Crystal, Symmetry, Case, Functional, Remark, Result
SbGeSc(0001) surface, P-3m1, -, ML-r²SCAN+rVV10, -, surface energy per unit area 0.38 J/m^2
Rb3ReO5(10-1) surface, P2_1/c, -, ML-r²SCAN, -, VBM depth below vacuum 3.96 eV
Sb3S, P42/n, (001) surface, ML-r²SCAN+rVV10, -, surface energy per unit area 0.26 J/m^2
RbRuH2Cl8, C2/m, -, ML-r²SCAN+rVV10, -, ΔHf -0.93 eV per atom
Aurivillius-phase Bi2W2O9, Pbcn, Ti-on-W substitution (TiW), ML-HSE06, further charges may be stable, acceptor level (0/1-) above Ev 0.74 eV
BaNb2O6 (barium metaniobate), C2/m, "(110) slab, from the bulk band edges", ML-r²SCAN, -, VBM depth below vacuum 6.81 eV
SnSeS, P3m1, vacancy on the Sn sublattice (VSn), ML-HSE06, further charges may be stable, donor level (1+/0) above Ev 0.64 eV
BaCa2Bi6O12, P-6, -, ML-r²SCAN, without LO-TO splitting, highest phonon wavenumber at q = 0 (without LO–TO splitting) 630 cm-1
Tl2HCl3, P-1, -, ML-r²SCAN and r²SCAN+rVV10, -, total (electronic + ionic) dielectric constant 16.3
Ti3VCo4, P4/mmm, -, ML-r²SCAN, -, predicted band-gap energy 0.00 eV
PtN2O6, P6_3mc, -, ML-r²SCAN+U, without LO-TO splitting, highest phonon wavenumber at q = 0 (without LO–TO splitting) 1565 cm-1
Cs2Zn2S3, R-3m, -, ML-r²SCAN, -, optical dielectric constant 4.12
Sr3ZrSi2O9, P2_1/c, Al-on-Zr substitution (AlZr), ML-HSE06, further charges may be stable, acceptor level (0/1-) above Ev 1.16 eV
LaGaN2, Im-3, -, ML-r²SCAN, -, total (electronic + ionic) dielectric constant 30.8
Zr3Al5GeSe5S4, Pmmn, -, ML-r²SCAN, -, bulk elastic modulus 42.6 GPa
SrAg2Ga(001) surface, Pnma, -, ML-r²SCAN, -, workfunction 3.23 eV